Estimates from a network trained on simulations for possibly hypothetical materials (not simulated directly).

We ran ML-r2SCAN meta-GGA on tetragonal ZrLa2N2S2 (I4/mmm) and found that its electron polaron binding energy is 68 meV. When monoclinic CdZnO2 (Cm) is calculated with ML-r2SCAN meta-GGA, the electron polaron binding energy is 28 meV.